# Values estimated by a neural network (not simulated directly)

ZnPr2BaS5 (I4/mcm), (112) surface plane, from the bulk band edges by ML-HSE (remark: 4f levels left out) → E_vac − E_VBM 5.87 eV
Ca3Cs2Cl8 (C2/m), (20-1) surface plane, from the bulk band edges by ML-r2SCAN+rVV10 → E_vac − E_VBM 7.24 eV
MgHgO2 (Cm), (010) surface, from the bulk band edges by ML-r²SCAN → E_vac − E_VBM 5.77 eV
SrSiO3 (P21/c), (10-2) surface, from the bulk band edges by ML-HSE → E_vac − E_VBM 6.58 eV
nickel selenite (P-1), (001) surface plane, from the bulk band edges by ML-r²SCAN → E_vac − E_VBM 6.21 eV
LaCa3P3 (P2_13), (201) surface plane, from the bulk band edges by ML-r2SCAN+rVV10 → E_vac − E_VBM 3.52 eV
CsAsIF3 (C2/m), (10-1) surface plane, from the bulk band edges by ML-r²SCAN → E_vac − E_VBM 6.07 eV
Mo2ZnRbF12 (P-31c), (10-10) surface plane, from the bulk band edges by ML-HSE → E_vac − E_VBM 7.15 eV
In2AlAsS2 (I-4m2), (001) surface plane, from the bulk band edges by ML-r²SCAN → E_vac − E_VBM 5.01 eV
ZnBe3Se4 (P-43m), (110) surface plane, from the bulk band edges by ML-r2SCAN+rVV10 → E_vac − E_VBM 6.11 eV
ZrCa2O4 (Pnma), (010) surface plane, from the bulk band edges by ML-HSE → E_vac − E_VBM 6.16 eV
Sr5Nb6Zn4O24 (P-1), (1-11) surface, from the bulk band edges by ML-HSE → E_vac − E_VBM 7.47 eV